Estimated by a model fitted to DFT

orthorhombic GaO2H(100) on chalcopyrite AgAlTe2(110) was studied in ML-predicted r²SCAN+rVV10, where its work of separation W_sep equals 0.6 J/m^2.